Formula	Theory	Remark	Electron barrier [eV]
AlGaAs2 channel with a La0.7Sc0.3O1.5 dielectric	ML-r²SCAN with hybrid band edges	a learned potential made the glass; this method failed a lab check	1.3
Ge channel with a GaPO4 dielectric	ML-r²SCAN with hybrid band edges	a learned potential made the glass; this method failed a lab check	2.9
4H-SiC channel with a Tm0.8Hf0.2O0.97N0.42 dielectric	ML-r²SCAN with hybrid band edges	a learned potential made the glass; this method failed a lab check; 4f levels left out	-0.1
GaP channel with a Mg0.8Ga0.2O1.1 dielectric	ML-r²SCAN with hybrid band edges	a learned potential made the glass; this method failed a lab check	0.6
Ge channel with a Si0.9B0.1O1.95 dielectric	ML-r²SCAN with hybrid band edges	a learned potential made the glass; this method failed a lab check	4.5
InP channel with a NbTaO5 dielectric	ML-r²SCAN with hybrid band edges	a learned potential made the glass; this method failed a lab check	1.4
GaN channel with an Al0.9Ba0.1O1.45 dielectric	ML-r²SCAN with hybrid band edges	a learned potential made the glass; this method failed a lab check	2.5
InGaP2 channel with a Si0.7B0.3O1.85 dielectric	ML-r²SCAN with hybrid band edges	a learned potential made the glass; this method failed a lab check	4.1
4H-SiC channel with an InO0.6N0.6 dielectric	ML-r²SCAN with hybrid band edges	a learned potential made the glass; this method failed a lab check	-1.8
4H-SiC channel with a MgxBe1−xO (x = 0.7) dielectric	ML-r²SCAN with hybrid band edges	a learned potential made the glass; this method failed a lab check	0.4
GaN channel with a BaMgO2 dielectric	ML-r²SCAN with hybrid band edges	a learned potential made the glass; this method failed a lab check	1.2
monolayer WS2 channel with a Si0.6Nb0.4O1.6N0.4 dielectric	ML-r²SCAN with hybrid band edges	a learned potential made the glass; this method failed a lab check	0.5